# Learned estimates of DFT results for possibly hypothetical materials

compound & space group & theory & estimated band gap [eV] \\
\hline
YZrO$_2$N & P-1 & ML-DD-RSH-CAM with spin-orbit coupling & 4.48 \\
RbSnGeSiP$_3$ & I4/m & ML-HSE06 & 1.80 \\
SrUI$_6$ & R-3 & ML-HSE06 & 2.50 \\
TaW$_2$Se$_2$S$_4$ & P3m1 & ML-HSE06 & 0.00 \\
Cs3ScS3 & C2/m & ML-HSE06 & 3.66 \\
MnLa6HfO12 & R-3 & ML-HSE06 & 4.06 \\
At$_2$Br$_3$ & P1 & ML-HSE06 & 1.85 \\
LiLaS$_2$ & R-3m & ML-DD-r²SCANH with spin-orbit coupling & 3.43 \\
BaSrOSe & Pca2$_1$ & ML-HSE06 & 3.16 \\
CsMnBiPS7 & P-1 & ML-HSE06 & 1.43 \\
Ca$_2$PN$_3$ & Cmc2$_1$ & ML-HSE06 & 4.06 \\
Hf15TiO32 & P1 & ML-G0W0 with spin-orbit coupling & 5.08 \\
Ac$_2$AuP$_2$O & C2/m & ML-GW (G0W0 from r²SCAN) & 0.48 \\
SrZn$_2$BS$_4$ & I-42m & ML-HSE06 & 0.00 \\
Bi3O4Cl & P2/c & ML-HSE06 & 3.53 \\
CsNa$_2$GaF$_6$ & R-3 & ML-HSE06 & 8.30 \\